Machine-learning estimates, not calculations

Calculations on the Cr_i-Li_i pair in fluorite CeO2 with ML-HSE06 yield a neutral binding energy of 0.59 eV. With ML-estimated r2SCAN, we obtain for the +1 state of vacancy-mediated F_Si (V_Si partner) in 3C-SiC a migration enthalpy of 6.76 eV. With estimated r2SCAN, we obtain for interstitial Al atoms [+1] in ZnS [F-43m] (zinc-blende) a long-range migration barrier of 1.04 eV. With ML-HSE06, we obtain for scandium substituting for silicon next to a vacancy on the silicon site in β-Si3N4 (remark: shallow levels aren't counted) a 0/-1 level, VBM-referenced of 1.25 eV.